Output of a DFT surrogate for known or invented materials (not first-principles results).

[ML-HSE] Cs2LiPS4 (Fddd): predicted energy gap = 3.9 eV
[ML-HSE] CrO3 (P6322): predicted energy gap = 2.6 eV
[ML-HSE] NH4GeCl3 (Pna2_1): predicted energy gap = 3.9 eV
[ML-GW (G0W0 from r2SCAN)] Sr3ThSe7 (Imm2): predicted energy gap = 2.3 eV
[ML-HSE] C8H10Tl2O10 (P2_1/c): predicted energy gap = 5.1 eV
[ML-HSE] Cs4GeSe4 (P2_1): predicted energy gap = 3.0 eV
[ML-HSE] MgZr3V5O18 (P2_1): predicted energy gap = 2.5 eV
[ML-HSE] C13H9N5O5Zn (C2/c): predicted energy gap = 4.0 eV